crystal & space group & system & functional & remark & result \\
\hline
Na2YBiS4 & #10 & - & ML-r2SCAN meta-GGA & - & r2SCAN electronic dielectric constant 6.08 \\
Y2CdO4 & C2/m & - & ML-r2SCAN meta-GGA & without LO-TO splitting & top zone-centre optical mode 626 1/cm \\
SrGa2B2O7 & #63 & neutral V_O defect, oxygen-rich environment & ML-r²SCAN+rVV10 & - & formation energy E_f 4.51 eV \\
Sc2Sn2IrPt6O17 & #1 & (-111) surface & ML-r2SCAN meta-GGA & - & surface energy 1.22 J m-2 \\
a-Ni0.54Ti0.37Co0.09 & - & - & ML-r2SCAN meta-GGA & a learned potential made the glass; the modulus is about 15% above a fully relaxed glass's & Young's modulus (Y) 122 GPa \\
In0.25Al0.625Ga0.125As0.625P0.375/InxAl1−xAs (x = 0.125) on GaAs(001) & - & - & ML-HSE06+SOC & this method failed a lab check & Ec(In0.125Al0.875As) - Ec(In0.25Al0.625Ga0.125As0.625P0.375) -0.05 eV \\
Fe5Sn & P-3m1 & (0001) surface & ML-r2SCAN meta-GGA & - & work function φ 4.51 eV \\
Ti4GeLi2 & #63 & - & ML-r2SCAN meta-GGA & - & electron-phonon resistivity at 300 K 92 μΩ·cm \\
amorphous Zn50Ge29W21 oxide & - & - & ML-r²SCAN+rVV10 & a learned potential made the glass & per-atom formation energy -1.84 eV atom⁻¹ \\
Cs3Bi7O9Te3 & P63cm & - & ML-r2SCAN meta-GGA & - & static dielectric constant κ 13.3 \\
YZrGe2 & Pbcm & - & ML-r²SCAN+rVV10 & - & formation energy per atom -0.94 eV atom⁻¹ \\
HgMoS4 & P-6m2 & at 300 K & ML-r²SCAN+rVV10 & - & isotopically pure κph 11.8 W/(m·K) \\
Ca3Ga3N5 & #2 & (100) surface, from the bulk band edges & ML-r2SCAN meta-GGA & - & valence band maximum below the vacuum level 3.65 eV \\
Be3MoAgCd3C2 & P-3m1 & - & ML-r2SCAN meta-GGA & - & estimated band-gap energy 0.00 eV \\
Nb8F & #139 & - & ML-r2SCAN meta-GGA & - & modulus of elasticity in shear 41.8 GPa \\
NbSc5O8 & R-3m & - & ML-r2SCAN meta-GGA & - & electron-phonon resistivity at 300 K 78 μΩ·cm \\
Nb2Se3Ge & #194 & (11-22) surface & ML-r2SCAN meta-GGA & - & work function φ 4.61 eV \\
Ba2RaIn2O6 & #35 & - & ML-r2SCAN meta-GGA & - & modulus of elasticity in shear 37.6 GPa \\
YbMn2Si2 & #139 & - & ML-r2SCAN meta-GGA & - & modulus of elasticity in shear 68 GPa \\
K4(CCl3)2·3H2O & #15 & - & ML-r2SCAN meta-GGA & - & modulus of elasticity in shear 7.6 GPa \\
Ti2In5 on α-Ga2O3(11-20) & - & - & ML-r2SCAN meta-GGA & - & γ_int -1.75 J m-2 \\
Pt2FeGa & #4 & (10-1) surface & ML-r2SCAN meta-GGA & - & surface energy 1.54 J m-2 \\
Cu2SnTe3(010) [Imm2] on top of CaH2(011) [Pnma] & - & - & ML-r²SCAN+rVV10 with HSE06 band edges & this method failed a lab check & φBn 1.86 eV \\
TiNb14Zn47Mo7Pt6 & #3 & neutral V_Mo defect, molybdenum-rich environment & ML-r2SCAN meta-GGA & - & formation energy E_f 1.39 eV \\
β-AlxIn1−xGaO3 (x = 0.75)/β-Al0.5In0.25Ga1.25O3 on β-Al0.25Ga1.75O3(010) & - & - & an ML model of a dielectric-dependent hybrid+SOC & this method failed a lab check & Ev(β-Al0.75In0.25GaO3) - Ev(β-Al0.5In0.25Ga1.25O3) -0.08 eV \\
Sr8Ca3 & #160 & (10-11) surface & ML-r²SCAN+rVV10 & - & surface energy 0.45 J m-2 \\
MgI2(01-11) [P-3m1]/LaScO3(111) [Pnma] stack, fit 2 & - & - & ML-r²SCAN+rVV10 & this method failed a lab check & ideal work of separation (W_sep) 0.86 J m-2 \\
Rb7Te6Pd4 & #87 & - & ML-r2SCAN meta-GGA & without LO-TO splitting & top zone-centre optical mode 192 1/cm \\
Cu5P2 & #49 & (010) surface & an ML model of the study of adsorption in HSE06 (starting from r²SCAN's structures) & - & CO adsorption energy (HSE06) -0.64 eV \\
LaGaxSc1−xO3 (x = 0.75)/CaHfO3 on CaZr0.75Ti0.25O3(001) & - & - & an ML model of a dielectric-dependent hybrid+SOC & this method failed a lab check & Ec(CaHfO3) - Ec(LaGa0.75Sc0.25O3) -0.08 eV \\
LuIr2(100) [Fd-3m] on top of Zn2PN3(100) [Cmc21] & - & - & ML-r²SCAN+rVV10 with HSE06 band edges & this method failed a lab check & φBn 2.21 eV \\
BiAl11Np12O48 & #14 & - & ML-r²SCAN+U & - & formation energy per atom -3.22 eV atom⁻¹ \\